| crystal | space group | system | method | remark | result |
|---|---|---|---|---|---|
| dinickel silicide (210) with an iridium(111) overlayer | - | - | ML-r²SCAN+rVV10 | this method failed a lab check | work of separation W<sub>sep</sub> 4.50 J m-2 |
| Hf3GeO8 | P1 | Ge migration by the vacancy mechanism, charge: 2, path: the easiest | ML-r²SCAN on a learned potential's paths | - | migration barrier E<sub>m</sub> 2.60 eV |